# Approximate values from a learned model for possibly hypothetical materials

ML-r2SCAN+rVV10 on a learned potential's paths run on cubic Cd₃Se₄Zn (P-43m, cubic), diffusion of interstitial selenium, path: the easiest finished: migration barrier = 0.34 eV
ML-r2SCAN run on trigonal Li₂N₂Th (P-3m1, trigonal), (0001) face finished: surface energy = 0.56 J/m²
ML-r2SCAN on a learned potential's paths run on Na2Al3GaN2O4 (Pnnm), Al migration by the vacancy mechanism, charge: 3, path: the easiest finished: migration barrier = 2.02 eV
ML-r2SCAN run on PdSn3 on AlGaSb2(110) finished: interface energy = 0.45 J/m²
ML-r2SCAN with HSE06's shift run on amorphous B63Al29Si8 oxide (remark: a learned potential made the glass; this method failed a lab check) finished: predicted Tauc gap = 7.21 eV
ML-r2SCAN+rVV10 run on C (P63/mmc), dilute Cs solute finished: heat of solution from its element = 7.51 eV
ML-RPBE run on tetragonal MgO₁₆RaRu₁₀ (I4mm, tetragonal), (001) face finished: adsorption energy of H by RPBE = -0.59 eV
ML-r2SCAN+rVV10 with HSE06 band edges run on Bi(01-12)/single-layer PbI₂ (remark: this method failed a lab check) finished: electron barrier = -0.09 eV
ML-r2SCAN+rVV10 run on amorphous silicon boron calcium oxynitride (B/(Si+B+Ca) = 0.22, Ca/(Si+B+Ca) = 0.07, N/(N+O) = 0.53) (remark: a learned potential made the glass) finished: density = 2.59 g/cm³
ML-r2SCAN run on hexagonal Co₆Ge₆La (P6/mmm, hexagonal) finished: plasma frequency = 2.59 eV
ML-r2SCAN+rVV10 with HSE06 band edges run on InF₃(01-12) grown on MgO(100) finished: valence offset (film less substrate) = -3.90 eV
ML-r2SCAN+rVV10 run on a-Ta₀.₆₃Zn₀.₃₇O₁.₉₄₅ (remark: a learned potential made the glass) finished: Young's modulus = 93 GPa